Approximate values from a learned model for known or invented materials (not first-principles results).

Task: estimate the ML-DFT-r2SCAN result for ZnCu2GeS4 (space group P-1).
Answer: ion-clamped dielectric constant (r²SCAN) 8.1

Task: estimate the ML-r2SCAN+rVV10 and HSE06 result for MnK2Te2 (space group Ibam).
Answer: ε_inf 4.22

Q: What does ML-DFT-r2SCAN give for ZnLa2Se4 (space group Pnma)?
A: The ε_inf is 6.11.

Q: What does ML-DFT-HSE06 give for Ta2Sr6O11 (space group P1)?
A: The ε_inf is 3.43.

Q: What does ML-DFT-HSE06 give for ZrNb3Ge4Ir3Pt (space group P2)?
A: The ε_inf is 17.5.

Q: What does ML-DFT-r2SCAN give for Mo4Cs5AsO16 (space group Pmmm)?
A: The ion-clamped dielectric constant (r²SCAN) is 2.92.

Task: estimate the ML-DFT-r2SCAN result for Al4CaBaO8 (space group Imm2).
Answer: ε_inf 2.91

Task: estimate the ML-r2SCAN+U and HSE06 result for Ra2Na2Sr2O5F5 (space group Pban).
Answer: ε_inf 2.48

Task: estimate the ML-DFT-r2SCAN result for BaCu2SiTe2Se2 (space group C2).
Answer: ion-clamped dielectric constant (r²SCAN) 8.2

Task: estimate the ML-r2SCANh result for AlLa2O4 (space group P21/c).
Answer: ε_inf 4.48

Q: What does ML-DFT-r2SCAN give for Mg2TeSe (space group R-3m)?
A: The ε_inf is 6.87.

Task: estimate the ML-DFT-HSE06 result for ZrYF7 (space group P21).
Answer: ε_inf 2.14

Q: What does ML-DFT-r2SCAN give for IrPS (space group Pbca)?
A: The ion-clamped dielectric constant (r²SCAN) is 13.2.

Task: estimate the ML-DFT-r2SCAN result for CdTi4As6O24 (space group P21/c).
Answer: ion-clamped dielectric constant (r²SCAN) 3.79

Task: estimate the ML-DFT-r2SCAN result for Sn3Cu4Nb2Sr8O23 (space group Cc).
Answer: ion-clamped dielectric constant (r²SCAN) 4.83

Task: estimate the ML-DFT-r2SCAN result for Ga8Cu7LiO16 (space group P1).
Answer: ion-clamped dielectric constant (r²SCAN) 5.30

Task: estimate the ML-DFT-HSE06 result for AcAs3SeS3 (space group I4mm).
Answer: ε_inf 7.10

Task: estimate the ML-r2SCAN and r2SCAN+rVV10 result for Sn3CuAlRb3Te11 (space group P1).
Answer: ε_inf 8.2

Task: estimate the ML-DFT-HSE06 result for In10Cd2Zn3S20 (space group P-42m).
Answer: ε_inf 5.60

Q: What does ML-r2SCAN+U and HSE06 give for Mn3Ti7Mg10B9O38 (space group Cmc21)?
A: The ε_inf is 3.59.

Task: estimate the ML-DFT-HSE06 result for CdCaTe2 (space group I-42d).
Answer: ε_inf 5.12

Task: estimate the ML-DFT-r2SCAN result for As3RhSe3S (space group I212121).
Answer: ion-clamped dielectric constant (r²SCAN) 12.5

Task: estimate the ML-DFT-r2SCAN result for BeSnP2 (space group Pca21).
Answer: ε_inf 9.9

Q: What does ML-DFT-r2SCAN give for Ti4K2O9 (space group C2/m)?
A: The ε_inf is 4.06.

Q: What does ML-DFT-HSE06 give for PaSr3CsAs4O16 (space group P-3m1)?
A: The ε_inf is 2.83.

Task: estimate the ML-DFT-HSE06 result for Sc2AuBiO6 (space group P1).
Answer: ε_inf 5.17

Q: What does ML-DFT-HSE06 give for Zn3Ca8Ba4O15 (space group P-1)?
A: The ε_inf is 3.63.

Task: estimate the ML-DFT-HSE06 result for NiP2O6·4H2O (space group C2/c).
Answer: ε_inf 2.45

Task: estimate the ML-DFT-r2SCAN result for Zn7Mg24BaS32 (space group P-43m).
Answer: ion-clamped dielectric constant (r²SCAN) 4.08

Task: estimate the ML-PBEsol+U result for MoBiZr3O10 (space group Cm).
Answer: ε_inf 6.08

Q: What does ML-DFT-r2SCAN give for BeP8Si (space group P21/m)?
A: The ion-clamped dielectric constant (r²SCAN) is 10.6.

Q: What does ML-DFT-HSE06 give for Sn7CeO16 (space group Immm)?
A: The ε_inf is 4.13.